None of the values below was calculated or measured; each is a machine-learned estimate of what the named method would yield. Some random noise has been added.

When the 1NN complex of P substituting for Ge with Mn on the Ge sublattice in Ge (Fd-3m) is treated with ML-predicted HSE06, the complex binding energy (sum of the two neutral formation energies minus that of the neutral pair) is 1.6 eV.
Property: work of adhesion (energy per area to part the interface into relaxed surfaces, leaving the impurity where the energy is lower); system: a film of V(110) on TeO2(101) (paratellurite structure) with B at an areal density of 12.8 nm^-2 at the interface (remark: not checked against measurements); ML-predicted r2SCAN value: about 3.04 J/m2.
In the ML-predicted HSE06 description of the complex formed when an extra B atom between lattice sites joins a vacancy with two C on neighbouring lattice sites in Ge (remark: all defects neutral), the incremental interstitial binding energy is 5.2 eV.
The value we adopt for the ML-predicted r2SCAN segregation energy of the PdGa (relaxed from COD 8103055)/Si(001) interface with substitutional Mg on the Si site (remark: an idealized interface) is -2.88 eV.
What does ML-predicted HSE06 give for the pairwise binding energy of a pair of adjacent defects in wurtzite ZnO comprising an extra Ru atom between lattice sites and one Cu atom in place of a host Zn atom (remark: all defects neutral)? 3.29 eV.
For Ta(110) bonded to YOF(0001) (rhombohedral oxyfluoride structure) with Mg impurities at 6.4e14 cm⁻² in between (remark: this method failed a lab check: a work of adhesion's change between two substrates), the interfacial work of separation (both surfaces relaxed, impurity retained by the one that binds it more strongly) expected from ML-predicted r2SCAN+rVV10 is 1.0 J/m².
The predicted pair binding energy (neutral charge states, negative if unbound) for orthorhombic Si2N2O with Sb on the O sublattice sitting right next to Mn at an interstitial site, using ML-predicted HSE06, is 4.5 eV.
The predicted interfacial segregation energy for Fe at an interstitial site at an interface site in the WSi2 (MoSi2 type)/SiGe(001) stack (remark: an idealized interface), using ML-predicted r2SCAN, is about -2.2 eV.
For the neutral binding energy (referenced to the two isolated neutral defects, positive if pairing is favoured) of the 1NN complex of Y on the Si sublattice with a single Cu interstitial in silicon, ML-predicted HSE06 yields 1.79 eV.
Using ML-predicted HSE06, we find that the association energy (energy released on pairing, with all species neutral) for the nearest-neighbour pair of one Fe atom in an interstitial position and the H_Si substitutional defect in SiGe (F-43m) is about 2.7 eV.
Within the ML-predicted HSE06 approximation, the binding energy (cost of moving the two defects far apart, all species neutral) for Br at a site normally held by Si paired with a single H interstitial at nearest-neighbour distance in SiGe, ordered as zinc blende (the real alloy is random) takes the value about 2.11 eV.
ML-predicted r2SCAN+rVV10 | Ta-ended CuAl2-type Ta2B(001) covered first with an amount of B equivalent to 1/3 ML and then with Nb(110) (remark: this method has passed no lab check, and failed one on pairs that react) | relaxed separation work | about 5.0 J/m2
The predicted minimum segregation energy (interface minus semiconductor interior, at the most favourable site) for In on a host lattice site at the plane of contact between amorphous Nb2O5 and Si(001) (remark: an idealized interface; a learned potential made the glass), using ML-predicted r2SCAN, is -0.25 eV.
The association energy (energy released on pairing, with all species neutral) that ML-predicted HSE06 assigns to Te on the O sublattice and an interstitial S atom in adjacent positions in the Si2N2O lattice is 0.21 eV.
